tetragonal Cu4Os2Ba2B5 in I4/mmm, tetragonal
functional: ML-r²SCAN
E_form: -0.17 eV atom⁻¹

monoclinic copper diphosphide (CuP2) in P2_1/c, monoclinic
functional: ML-r2SCAN+rVV10
direction-averaged coefficient of linear thermal expansion (CLTE) at 300 K: 10.6 ×10⁻⁶ K⁻¹